Machine-learning estimates, not calculations

LaSe(100) (Fm-3m)/TmOI(001) (P4/nmm) stack
functional: ML-estimated r²SCAN+rVV10
remark: this method failed a lab check: work of separation
W_sep: 0.67 J/m^2

RhTe(10-11) (P63/mmc)/Na2O(111) (Fm-3m) stack
functional: ML-estimated r²SCAN+rVV10
remark: this method failed a lab check: work of separation
W_sep: 0.78 J/m^2

Pd3S(110) (Cmcm)/W(100) (Im-3m) stack
functional: ML-estimated r²SCAN+rVV10
W_sep: 4.72 J/m^2

Ga2O3(100) (C2/m)/RbCl(100) (Fm-3m) stack
functional: ML-estimated r²SCAN+rVV10
W_sep: 0.33 J/m^2